Predictions of a model fitted to DFT for materials that may not exist (not first-principles results):

## Fr$_{2}$NaUCl$_{6}$ (space group Fm$\bar{3}$m)
ML-r2SCAN+U+rVV10 results
hole effective mass m$_{p}$*: 19.0 m_e

## RbTlBr$_{4}$ (space group P2$_{1}$2$_{1}$2$_{1}$)
ML-r2SCAN+rVV10 results
hole effective mass m$_{p}$*: 4.1 m_e

## AuCuGa$_{2}$S$_{4}$ (space group I$\bar{4}$)
ML-r2SCAN results
hole effective mass m$_{p}$*: 1.01 m_e

## ordered InI$_{0.75}$Br$_{0.25}$ (space group Cmmm)
ML-r2SCAN+rVV10 results
hole effective mass m$_{p}$*: 0.249 m_e

## ordered MgTe$_{0.25}$Se$_{0.75}$ (space group R3m)
ML-r2SCAN results
hole effective mass m$_{p}$*: 0.94 m_e

## Na$_{4}$Cr$_{4}$AsP$_{7}$O$_{28}$ (space group C2)
ML-r2SCAN+U results
hole effective mass m$_{p}$*: 12.6 m_e

## ordered HfTe$_{0.5}$S$_{1.5}$ (space group P$\bar{3}$m1)
ML-r2SCAN+rVV10 results
hole effective mass m$_{p}$*: 0.46 m_e

## C$_{9}$H$_{11}$NO$_{3}$Se (space group P2$_{1}$/m)
ML-r2SCAN+rVV10 results
hole effective mass m$_{p}$*: 5.5 m_e

## BaSnS2 (space group Cm)
ML-r2SCAN+rVV10 results
hole effective mass m$_{p}$*: 0.34 m_e

## Ca$_{5}$P$_{3}$H (space group P6$_{3}$/mcm)
ML-r2SCAN results
hole effective mass m$_{p}$*: 0.282 m_e

## NaCuNiF$_{6}$ (space group P$\bar{3}$1c)
ML-r2SCAN+U results
hole effective mass m$_{p}$*: 27.6 m_e

## K$_{4}$LiTl$_{2}$BiI$_{12}$ (space group P$\bar{1}$)
ML-r2SCAN+rVV10 results
hole effective mass m$_{p}$*: 1.77 m_e